crystal, symmetry, case, method, remark, charge-state transition level (0/−1) referenced to the VBM [eV]
Al1 In1 O3, P6_3/mmc, substitutional Mg impurity at the In site, ML-r2SCAN with HSE06 band edges, further charges may be stable, 1.08